Estimates for ideal, clean interfaces

Formula, Theory, Remark, Result
P63/mcm Zr5Si3(10-10) on Fd-3m LaRh2(100), estimated r²SCAN+rVV10, -, work of interfacial separation 3.7 J/m2
MoP(10-10)/RbDyS2(10-11) interface, estimated r²SCAN+rVV10, this method failed a lab check: work of separation, work of interfacial separation 0.7 J/m2
Co2FeAl(110)/ScAs(100) interface, estimated r²SCAN+rVV10, -, work of interfacial separation 2.2 J/m2
SrMg(100)/CsICl2(12-32) interface, estimated r²SCAN+rVV10, this method failed a lab check: work of separation, work of interfacial separation 2.7 J/m2
I4/mmm NbGa3(001) on Fm-3m LiF(100), estimated r²SCAN+rVV10, this method failed a lab check: work of separation, work of interfacial separation 0.8 J/m2
NbPd3(112)/TiAl3(112) interface, estimated r²SCAN+rVV10, -, work of interfacial separation 4.2 J/m2
Ca(100)/Ba2MgWO6(110) interface, estimated r²SCAN+rVV10, this method failed a lab check: work of separation, work of interfacial separation 1.6 J/m2
P-3m1 PtSe2(0001) on Fm-3m LaSb(100), estimated r²SCAN+rVV10, -, work of interfacial separation 0.7 J/m2
Na(110)/ZrB12(110) interface, estimated r²SCAN+rVV10, -, work of interfacial separation 1.7 J/m2
TaSi2(10-11)/NdNbO4(010) interface, estimated r²SCAN+rVV10, this method failed a lab check: work of separation, work of interfacial separation 1.1 J/m2
C2/m TaSb2(10-1) on Fm-3m LaMg3(111), estimated r²SCAN+rVV10, -, work of interfacial separation 2.2 J/m2
C2/m TaSb2(10-1) on P63/mmc Hf(10-11), estimated r²SCAN+rVV10, -, work of interfacial separation 2.5 J/m2
Ba2SnO4(001)/Ba3V2O8(0001) interface, estimated r²SCAN+rVV10, -, work of interfacial separation 0.5 J/m2
In(110)/Pd4S(001) interface, estimated r²SCAN+rVV10, -, work of interfacial separation 3.2 J/m2
Sr(111)/ZnO(10−10) (wurtzite structure), estimated r²SCAN+rVV10, this method failed a lab check: a work of adhesion's change between two substrates, work of separation (WoS) 1.5 J/m2
PdCu3(110)/Ti2O(0001) interface, estimated r²SCAN+rVV10, -, work of interfacial separation 4.6 J/m2